Estimates, from a fitted model

For each compound: ML-estimated thermal conductivity [W/(m K)]; ML-estimated point of fusion [K]; ML-estimated highest phonon frequency [cm⁻¹]; ML-estimated bulk modulus [gigapascals]
ordered CuSe0.5S1.5 11.9 880 418 78
Ga2Ge2O7 7.9 1600 985 116
Ag2O0.9S0.1 1.07 1100 557 75
Al2P4S13 3.03 750 648 13.6
Pr3Ge6N11 (P4bm) 6.2 1700 900 136
Gd2.97Pb0.03Fe5O12 4.43 1900 729 157
ordered In0.75Al1.25O3 8.9 2200 780 202
Tm2Cu1.88Cd0.12O5 3.03 1900 691 133
Ca4LuB3O10 (Cm) 2.59 1800 1329 106
Sr2Te2V2RuO13 1.27 1200 944 56
Li2TeH4Cl2O4 0.91 560 2333 19.5
TiCoAs 10.1 1800 328 170
Ag3SbTe4 5.4 760 168 38.1
Pt4SeO3 (P-4m2) 10.8 1500 597 179
Ca2TaAlO6 (Fm-3m) 3.89 2400 881 182
Ta3As2O2F17 0.89 520 986 15.3
Yb2Dy2Lu2Si6O21 4.25 2200 1067 153
Fe2O2S (P-3m1) 4.79 1300 684 90
Cr2Co4As3 2.61 1300 335 147
NaGaSi3O8 2.36 1400 1174 59
RbY(WO4)2 2.81 1600 921 107
HoSbPd (F-43m) 2.76 1800 172 97
Nb2PdSe2S4 6.8 1400 422 52
Ni4AgPd2F13 3.07 1100 546 95
Zn0.56Mg0.44Se 4.13 1500 313 57
In5As3Se3 2.53 1100 244 37.7
VTl3O4 (I-43m) 0.85 940 791 30.1
CuSnSeCl2 0.94 670 278 31.0
K3In3Ge7O20 3.80 1600 911 75
Lu3Fe5O12 5.8 1900 728 163
LaBi2BrO4 (P4/mmm) 1.48 1400 509 69
AlSe 14.3 1400 445 30.1